Estimates, from a fitted model

For each compound: ML-estimated index of refraction; ML-estimated thermal conductivity [W/m·K]; ML-estimated formation enthalpy [eV atom⁻¹]; ML-estimated fundamental band gap [electron volts]
Mg0.056Hf0.028Si0.028Al0.888N 2.14, 13, -1.61, 5.56
Rb3FeC6N6 1.57, 1.6, -0.23, 4.09
Zn2P2S7 2.28, 2.1, -0.54, 2.93
Li6WO4 1.93, 4.1, -2.00, 3.14
Fe1.008Zn0.042Mn0.01Ge0.96H6O6 (space group P42/n) 1.71, 2.2, -1.30, 3.13
Te0.75S0.25 4.42, 1.4, -0.01, 0.83
C2Hf0.06LaLi0.94N4 2.04, 3.4, -0.80, 4.18
C4H3ClN2 1.71, 2.8, 0.11, 3.98
sodium hexafluoroplatinate 1.50, 1.8, -2.27, 3.20
CdGe (space group Pbca) 4.21, 14, 0.06, 0.54
NaPrSe2 2.48, 2.3, -1.90, 2.76
Ca5Ge2SO12 1.67, 1.7, -2.78, 5.65
SrZnSbF 2.91, 1.6, -1.90, 0.96
SnAsS2 3.34, 1.8, -0.37, 1.29
ZnWO5H2 1.86, 1.8, -1.72, 4.11
Cs2Al10H6O19 (space group P-1) 1.62, 3.2, -2.77, 6.78
Na0.2Li1.8BeF4 1.31, 2.6, -3.37, 10.83
Ba0.31Sr0.69TiO3 2.36, 4.4, -3.46, 3.35
CaIr(SiO3)3 (space group P-6c2) 1.76, 3.4, -2.71, 3.28
Li7Mn5F21 1.49, 2.3, -2.99, 3.53
Li2H2Se0.01S0.99O5 1.47, 1.6, -1.79, 7.46
Sr2Zn(PO4)2·2H2O 1.66, 1.2, -2.32, 6.27
Pb3Ga2Ge3O12 2.09, 2.0, -1.78, 3.49
CaNi0.88Fe0.12SiO4 1.78, 3.7, -2.77, 3.88
Sr7H12Br2 (space group P-6) 1.92, 2.1, -0.93, 4.14
Sn9H4S4I12Br2 2.72, 0.42, -0.44, 2.02
ZnIr2F10 1.67, 2.2, -1.81, 1.65
YBi2S4Br 3.11, 0.69, -1.05, 1.40
Cs3FeC6O6 1.68, 1.8, -1.11, 2.91
IrTeO3F 2.34, 2.6, -1.15, 2.33
AuSeF 2.79, 1.3, -0.58, 1.71
K2ErPMoO8 1.69, 1.5, -2.72, 3.36